Machine-learning estimates, not calculations

{"formula": "bcc Nb(110)/tetragonal TaTe4(100) stack", "xc": "ML-predicted r²SCAN+rVV10", "interfacial work of separation [J/m2]": 1.79}
{"formula": "tetragonal Cu2ZnSiTe4(110)/monoclinic Pb2O3(10-1) stack", "xc": "ML-predicted r²SCAN+rVV10", "interfacial work of separation [J/m2]": 0.65}
{"formula": "film of Pd(111) on TiB(101)", "xc": "ML-predicted r²SCAN+rVV10", "remark": "this method has passed no lab check, and failed one on pairs that react", "interfacial work of separation [J/m2]": 4.09}
{"formula": "film of Pb(001) on MoC(10−10)", "xc": "ML-predicted r²SCAN+rVV10", "remark": "this method has passed no lab check, and failed one on pairs that react", "interfacial work of separation [J/m2]": 1.47}
{"formula": "P21/m Ir4Si5(001) on P21/m Pt6Si5(001)", "xc": "ML-predicted r²SCAN+rVV10", "interfacial work of separation [J/m2]": 3.48}
{"formula": "Pnnm Pd2B(101) on Pm-3m YbIn(110)", "xc": "ML-predicted r²SCAN+rVV10", "interfacial work of separation [J/m2]": 3.14}
{"formula": "P-3m1 Co2AlSi2(11-20) on I4/mmm Pt2Si(112)", "xc": "ML-predicted r²SCAN+rVV10", "interfacial work of separation [J/m2]": 3.07}
{"formula": "hexagonal Pt2Si3(0001)/orthorhombic Ti3B4(001) stack", "xc": "ML-predicted r²SCAN+rVV10", "interfacial work of separation [J/m2]": 3.63}
{"formula": "Fm-3m Rb2SnCl6(100) on Aea2 Si2CN4(100)", "xc": "ML-predicted r²SCAN+rVV10", "interfacial work of separation [J/m2]": 0.33}
{"formula": "tetragonal Fe2B(101)/cubic SrTl(110) stack", "xc": "ML-predicted r²SCAN+rVV10", "interfacial work of separation [J/m2]": 1.93}
{"formula": "hexagonal Ru(10-10)/cubic CdS(110) stack", "xc": "ML-predicted r²SCAN+rVV10", "remark": "this method failed a lab check: work of separation", "interfacial work of separation [J/m2]": 2.06}
{"formula": "fcc Ag(111)/tetragonal K2MgH4(001) stack", "xc": "ML-predicted r²SCAN+rVV10", "remark": "this method failed a lab check: work of separation", "interfacial work of separation [J/m2]": 0.5}
{"formula": "film of V(110) on rock salt-structured TaN(001)", "xc": "ML-predicted r²SCAN+rVV10", "remark": "this method has passed no lab check, and failed one on pairs that react", "interfacial work of separation [J/m2]": 3.94}
{"formula": "Pm-3m FeNi3(111) on Pm-3m TbZn(110)", "xc": "ML-predicted r²SCAN+rVV10", "interfacial work of separation [J/m2]": 3.39}
{"formula": "fcc Al(110)/orthorhombic Bi2GeO5(100) stack", "xc": "ML-predicted r²SCAN+rVV10", "remark": "this method failed a lab check: work of separation", "interfacial work of separation [J/m2]": 2.39}
{"formula": "fcc Pt(111)/orthorhombic KNbO3(100) stack", "xc": "ML-predicted r²SCAN+rVV10", "remark": "this method failed a lab check: work of separation", "interfacial work of separation [J/m2]": 0.55}
{"formula": "α2-Ti3Al(20-21)/TaN(11-20) (P-6m2) stack", "xc": "ML-predicted r²SCAN+rVV10", "interfacial work of separation [J/m2]": 4.56}
{"formula": "fcc Ni(100)/cubic La(100) stack", "xc": "ML-predicted r²SCAN+rVV10", "interfacial work of separation [J/m2]": 3.74}
{"formula": "cubic Mo3Ge(111)/benitoite-type BaTiSi3O9(0001) stack", "xc": "ML-predicted r²SCAN+rVV10", "remark": "this method failed a lab check: work of separation", "interfacial work of separation [J/m2]": 2.07}
{"formula": "hexagonal Re(10-10)/tetragonal Ta2B(001) stack", "xc": "ML-predicted r²SCAN+rVV10", "interfacial work of separation [J/m2]": 5.79}
{"formula": "defect chalcopyrite ZnAl2Se4(001)/cubic MgAl2O4(100) stack", "xc": "ML-predicted r²SCAN+rVV10", "interfacial work of separation [J/m2]": 1.68}
{"formula": "cubic RbCaF3(100)/hexagonal GaN(10-10) stack", "xc": "ML-predicted r²SCAN+rVV10", "interfacial work of separation [J/m2]": 1.12}
{"formula": "orthorhombic Y4C5(010)/antiperovskite Ti3AlN(110) stack", "xc": "ML-predicted r²SCAN+rVV10", "interfacial work of separation [J/m2]": 3.8}
{"formula": "hexagonal Sr(10-11)/orthorhombic CuTe(001) stack", "xc": "ML-predicted r²SCAN+rVV10", "interfacial work of separation [J/m2]": 1.58}
{"formula": "film of Sr(111) on TiB(101)", "xc": "ML-predicted r²SCAN+rVV10", "remark": "this method has passed no lab check, and failed one on pairs that react", "interfacial work of separation [J/m2]": 2.01}
{"formula": "tetragonal Bi2O2Se(112)/tetragonal MnO2(100) stack", "xc": "ML-predicted r²SCAN+rVV10", "interfacial work of separation [J/m2]": 0.73}
{"formula": "P3221 SiO2(01-11) on R-3m RbLuO2(10-14)", "xc": "ML-predicted r²SCAN+rVV10", "interfacial work of separation [J/m2]": 0.99}
{"formula": "hexagonal AuSn(10-10)/monoclinic Ni3Sn4(100) stack", "xc": "ML-predicted r²SCAN+rVV10", "interfacial work of separation [J/m2]": 1.98}
{"formula": "rock-salt ThP(100)/cubic AlAs(110) stack", "xc": "ML-predicted r²SCAN+rVV10", "remark": "this method failed a lab check: work of separation", "interfacial work of separation [J/m2]": 0.85}
{"formula": "P-31m Li2ZrF6(10-10) on Pnma Ca2SiO4(100)", "xc": "ML-predicted r²SCAN+rVV10", "interfacial work of separation [J/m2]": 0.76}
{"formula": "AlB2-type ThNi2(10-10)/trigonal Co2AlSi2(0001) stack", "xc": "ML-predicted r²SCAN+rVV10", "interfacial work of separation [J/m2]": 4.63}
{"formula": "hexagonal VP(10-10)/hexagonal ScB2(10-11) stack", "xc": "ML-predicted r²SCAN+rVV10", "interfacial work of separation [J/m2]": 2.6}